Values estimated by a neural network for possibly hypothetical materials (not first-principles results).

Task: estimate the ML-r²SCAN+rVV10 result for Fm-3m NiSi2(111) on Pca21 ZrO2(100) (remark: this method failed a lab check).
Answer: work of separation W_sep 1.38 J/m^2

Task: estimate the ML-DFT (r2SCAN) result for a neutral vacancy on the Cr sublattice (V_{Cr}) in Cr2In2Mo2Zr (R3m, No. 160) (Cr-rich).
Answer: formation energy E_f 1.03 eV

Q: What does ML-r²SCAN+rVV10 give for Cs5Ba6Ga3AgGe3P5 (P21/m)?
A: The isotope-pure κph at T = 300 K, averaged over directions (BTE, r2SCAN) is 0.62 W m-1 K-1.

Task: estimate the ML-DFT (r2SCAN) result for Ca2MgTa3(10-11) (R-3m, No. 166).
Answer: surface energy σ 1.00 J/m^2

Task: estimate the ML-r²SCAN with HSE06 band edges result for Co on the Zn site (Co_{Zn}) in As2SrZn2 (P-3m1, No. 164) (defect formation energy minimized over growth conditions) (remark: further charges may be stable).
Answer: energy of defect formation with the Fermi level at the gap centre 0.39 eV

Q: What does ML-DFT (r2SCAN) give for CrPd8 (I4/mmm)?
A: The plasma frequency ωp is 5.13 eV.

Q: What does ML-r²SCAN+rVV10 and HSE06 give for AlCdF6Li (P-6c2, No. 188)?
A: The total (electronic + ionic) dielectric constant is 6.37.

Q: What does ML-DFT (r2SCAN) give for the (11-22) surface of Mn3SiAl2 (P63/mmc)?
A: The surface energy σ is 1.63 J/m^2.

Task: estimate the ML-DFT (r2SCAN) result for CuK2NbS3 (P21/c, No. 14) (remark: without LO-TO splitting).
Answer: highest Γ-point phonon frequency 437 1/cm

Q: What does ML-DFT (r2SCAN) give for the (130) surface of Y4CBiSb (Cmcm)?
A: The WF is 3.04 eV.

Task: estimate the ML-r²SCAN+rVV10 result for melt-quenched amorphous Ge–Se–S (24 at.% Ge, 9 at.% Se and 67 at.% S) (remark: a learned potential made the glass).
Answer: density 2.67 g/cc

Task: estimate the ML-HSE06 on a learned potential's paths result for migration of the Bi vacancy in Bi2CoO6Ti (R3, No. 146) (ion charge: 2, path: the easiest).
Answer: barrier height for migration 2.15 eV

Task: estimate the ML-r²SCAN+rVV10 result for BeCa3Te4(010) (Cmmm, No. 65).
Answer: surface energy σ 0.37 J/m^2

Q: What does ML-DFT (r2SCAN) give for AgBa2C (Pbam, No. 55)?
A: The modulus of rigidity is 10.0 GPa.

Q: What does ML-r²SCAN+rVV10 give for Br6Cs3Sb (P42/m, No. 84)?
A: The electron effective mass is 1.00 m₀.

Q: What does ML-r²SCAN+rVV10 with HSE06 band edges give for Pm-3m KMgF3(110) on Fd-3m Si(100)?
A: The band offset VBM(KMgF3) − VBM(Si) is -6.64 eV.

Q: What does ML-r²SCAN+rVV10 with HSE06 band edges give for monolayer GeSe/W(111) (remark: this method failed a lab check)?
A: The electron injection barrier is 1.10 eV.

Task: estimate the ML-r²SCAN with HSE06 band edges result for Zr2Ag on ZnO(0001) (remark: this method failed a lab check).
Answer: electron injection barrier -0.34 eV

Task: estimate the ML-DFT (r2SCAN) result for the Hf2Pd–Si(110) interface, with As segregated at the interface.
Answer: specific interface energy γi 0.23 J/m^2

Task: estimate the ML model of the study of adsorption in HSE06 (starting from r²SCAN+rVV10's structures) result for As2SeTe2(0001) (R-3m, No. 166).
Answer: hybrid-DFT (HSE06) adsorption energy for *H 1.17 eV

Task: estimate the ML-r²SCAN+rVV10 with HSE06 band edges result for Cmc21 Bi2SiO5(110) on P42/mnm MgF2(100).
Answer: band offset VBM(Bi2SiO5) − VBM(MgF2) 3.90 eV

Q: What does ML-DFT (r2SCAN) give for H2O7P2Rb2 (Fddd, No. 70)?
A: The electron effective mass is 0.50 m₀.

Task: estimate the ML-DFT (r2SCAN) result for RbBaInSi3O9 (Cmc21).
Answer: B0 72 GPa

Task: estimate the ML-DFT (r2SCAN) result for F3Fr3O3W (R3, No. 146).
Answer: estimated Eg 4.76 eV